ML-r²SCAN predicts that the (001) surface of GaFeNi2SnPt in Fmm2 has a work function of 4.6 eV.